Surrogate-model predictions

At the surrogate r²SCAN+rVV10 level, P3121 GeO2(10-10) on P63/mmc CuAlO2(11-20) shows a separation work of 2.26 J/m2.
According to surrogate r²SCAN+rVV10, a film of BaNb$_2$O$_6$(001) on Ge(100) has a separation work of 1.04 J/m2.
At the surrogate r²SCAN+rVV10 level, a film of Hf(0001) on Ta(100) shows a separation work of 4.04 J/m2.
According to surrogate r²SCAN+rVV10, I4/m Ta4N5(100) on P4/mmm CuAu(101) has a separation work of 2.18 J/m2.
According to surrogate r²SCAN+rVV10, a film of Mo$_3$Al$_2$C(100) on HfH$_2$(112) has a separation work of 3.35 J/m2.
According to surrogate r²SCAN+rVV10, P6/mmm VB2(10-11) on Cmcm Pd3Te2(010) has a separation work of 1.9 J/m2.
According to surrogate r²SCAN+rVV10, a film of BaMoO$_3$(111) on NaCl(110) (remark: this method failed a lab check: work of separation) has a separation work of 0.79 J/m2.
According to surrogate r²SCAN+rVV10, a film of HfSiS(001) on MoP$_2$(021) has a separation work of 0.51 J/m2.
According to surrogate r²SCAN+rVV10, a film of Nb$_5$Si$_3$(100) on Re(0001) has a separation work of 4.5 J/m2.
According to surrogate r²SCAN+rVV10, P-62m TaN(10-11) on Pna21 ZnGeN2(010) (remark: this method failed a lab check: work of separation) has a separation work of 2.52 J/m2.
According to surrogate r²SCAN+rVV10, Zn(0001) in contact with YF$_3$(111) (remark: this method failed a lab check: a work of adhesion's change between two substrates) has an ideal work of separation (W$_{sep}$) of 0.35 J/m2.
According to surrogate r²SCAN+rVV10, a film of AcH$_2$(110) on Nb$_2$Se(100) has a separation work of 1.27 J/m2.
According to surrogate r²SCAN+rVV10, a film of MgGeN$_2$(100) on Cu$_2$CdSiSe$_4$(110) has a separation work of 0.68 J/m2.
According to surrogate r²SCAN+rVV10, a film of YPt$_2$(110) on ZrSiS(001) has a separation work of 1.32 J/m2.
According to surrogate r²SCAN+rVV10, a film of ZrB$_2$(10$\bar{1}$1) on Ti$_2$O(01$\bar{1}$1) has a separation work of 3.26 J/m2.
According to surrogate r²SCAN+rVV10, P4/mmm BaNb4O6(001) on Cmc21 Sr2Nb2O7(010) (remark: this method failed a lab check: work of separation) has a separation work of 1.15 J/m2.
At the surrogate r²SCAN+rVV10 level, a film of LaCu$_2$(0001) on Ag$_2$O$_3$(110) (remark: this method failed a lab check: work of separation) shows a separation work of 9.56 J/m2.
According to surrogate r²SCAN+rVV10, AgMg(110) in contact with ZnO(10$\bar{1}$0) (remark: this method failed a lab check: a work of adhesion's change between two substrates) has an ideal work of separation (W$_{sep}$) of 1.43 J/m2.
According to surrogate r²SCAN+rVV10, a film of Nb$_3$Si$_2$(100) on FePd(001) has a separation work of 5.41 J/m2.
According to surrogate r²SCAN+rVV10, I4/mcm Ta2B(001) on Pm-3m KTaO3(100) (remark: this method failed a lab check: work of separation) has a separation work of 1 J/m2.
At the surrogate r²SCAN+rVV10 level, a film of ScPt$_3$(111) on NiAl(110) shows a separation work of 3.78 J/m2.
At the surrogate r²SCAN+rVV10 level, a film of LiTl(110) on NaH(100) (remark: this method failed a lab check: work of separation) shows a separation work of 0.45 J/m2.
According to surrogate r²SCAN+rVV10, Hf(0001) in contact with W-ended W$_2$B(001) (remark: this method has passed no lab check, and failed one on pairs that react) has an ideal work of separation (W$_{sep}$) of 5.18 J/m2.
According to surrogate r²SCAN+rVV10, a film of HfB$_2$(10$\bar{1}$1) on Ni$_3$N(10$\bar{1}$1) has a separation work of 5.06 J/m2.
According to surrogate r²SCAN+rVV10, a film of Ir$_2$P(111) on AuSn(0001) has a separation work of 2.33 J/m2.
According to surrogate r²SCAN+rVV10, a film of KNO$_3$(11$\bar{2}$0) on Sc$_2$S$_3$(001) has a separation work of 0.66 J/m2.
At the surrogate r²SCAN+rVV10 level, Pm-3m PrCd(100) on Pbcn FeAl3Si2(001) shows a separation work of 2.81 J/m2.
At the surrogate r²SCAN+rVV10 level, a film of IrGe$_4$(10$\bar{1}$0) on CaI$_2$(0001) (remark: this method failed a lab check: work of separation) shows a separation work of 0.29 J/m2.
According to surrogate r²SCAN+rVV10, a film of HfRu(100) on PbCl$_2$(100) (remark: this method failed a lab check: work of separation) has a separation work of 1.72 J/m2.
According to surrogate r²SCAN+rVV10, a film of Ba$_4$As$_2$O(001) on Gd$_2$Sn$_2$O$_7$(110) has a separation work of 1.22 J/m2.
At the surrogate r²SCAN+rVV10 level, Fm-3m Ag(100) on I4/mmm Ba2ZrO4(001) (remark: this method failed a lab check: work of separation) shows a separation work of 0.73 J/m2.
At the surrogate r²SCAN+rVV10 level, a film of LiH(100) on ZnAs$_2$(100) shows a separation work of 0.46 J/m2.